Within ML-r2SCAN, Ti2Co3Si (P63/mmc) is found to have a ρ(300 K) of 52 micro-ohm cm.
ZrBe2C2 (P-3m1) was studied in ML-r2SCAN, where its ρ(300 K) equals 19.0 micro-ohm cm.
Within ML-r2SCAN, V2SiSe5 (R-3m) is found to have a ρ(300 K) of 120 micro-ohm cm.
Nb3GeC2 (P63/mmc) was studied in ML-PBEsol, where its ρ(300 K) equals 33.6 micro-ohm cm.
Within ML-r2SCAN, Sc5TeS4 (P1) is found to have a ρ(300 K) of 87 micro-ohm cm.
Within ML-r2SCAN, CaIr2Ga5 (I422) is found to have a ρ(300 K) of 47 micro-ohm cm.
Within ML-r2SCAN, HfIrFe (Pnma) is found to have a ρ(300 K) of 71 micro-ohm cm.
Within ML-r2SCAN, Ca2NiBi2 (P63/mmc) is found to have a ρ(300 K) of 60 micro-ohm cm.
Nb4Ga2Nd (C2/m) was studied in ML-r2SCAN, where its ρ(300 K) equals 66 micro-ohm cm.
Within ML-r2SCAN, Sr5MgSiPt5Pb3 (Imm2) is found to have a ρ(300 K) of 63 micro-ohm cm.
Within ML-PBEsol, BaPt2In2 (I4/mmm) is found to have a ρ(300 K) of 20.9 micro-ohm cm.
Within ML-r2SCAN, Ni2MnTe3 (Pmmn) is found to have a ρ(300 K) of 62 micro-ohm cm.
HfIn3 (I4/mmm) was studied in ML-r2SCAN, where its ρ(300 K) equals 14.0 micro-ohm cm.
CaCu3Al2 (Cmmm) was studied in ML-r2SCAN, where its ρ(300 K) equals 10.0 micro-ohm cm.
GdDyFeCo3Si4 (Cm) was studied in ML-r2SCAN, where its ρ(300 K) equals 25.7 micro-ohm cm.
Ti3CSb (Cmcm) was studied in ML-r2SCAN, where its ρ(300 K) equals 40.7 micro-ohm cm.
Ag2ZrIn (Fm-3m) was studied in ML-PBEsol+SOC, where its ρ(300 K) equals 20.8 micro-ohm cm.
HfPdGe (P21/m) was studied in ML-r2SCAN, where its ρ(300 K) equals 52 micro-ohm cm.
Within ML-r2SCAN, Li4Ga5Sn6 (P-1) is found to have a ρ(300 K) of 46.0 micro-ohm cm.
Hf2CdO (P63/mmc) was studied in ML-r2SCAN, where its ρ(300 K) equals 38.0 micro-ohm cm.
Pt6Tc (C2/c) was studied in ML-r2SCAN, where its ρ(300 K) equals 33.5 micro-ohm cm.
Sc3Sn (P63/mmc) was studied in ML-PBEsol, where its ρ(300 K) equals 53 micro-ohm cm.
MoNbB4 (Immm) was studied in ML-PBEsol, where its ρ(300 K) equals 9.8 micro-ohm cm.
Within ML-r2SCAN, Hf15Si4Te10As4 (P42/mnm) is found to have a ρ(300 K) of 45.8 micro-ohm cm.
Within ML-r2SCAN, Ag4CdO5 (Pmm2) is found to have a ρ(300 K) of 43.4 micro-ohm cm.
NaSr2C6S2 (P3m1) was studied in ML-r2SCAN, where its ρ(300 K) equals 16.0 micro-ohm cm.
Sc4InSe3 (P63/mmc) was studied in ML-r2SCAN, where its ρ(300 K) equals 57 micro-ohm cm.
Within ML-r2SCAN, Zn2Fe3P2 (F-43m) is found to have a ρ(300 K) of 88 micro-ohm cm.
Within ML-r2SCAN, La4Y2Ir3Rh3 (Pmm2) is found to have a ρ(300 K) of 30.9 micro-ohm cm.
Within ML-r2SCAN, Ca22La2Bi6Ru3Rh2 (P-3m1) is found to have a ρ(300 K) of 96 micro-ohm cm.
Mn7Nb8CrSe8 (Pnnm) was studied in ML-r2SCAN, where its ρ(300 K) equals 129 micro-ohm cm.
Within ML-r2SCAN, Sr2Pt5Ga4 (Fmmm) is found to have a ρ(300 K) of 34.8 micro-ohm cm.